Machine-learning estimates, not calculations

The Fe_Hf-W_Hf complex in monoclinic HfO2 was studied in ML-HSE06, where its binding energy of the pair in charge state -1 equals 0.64 eV.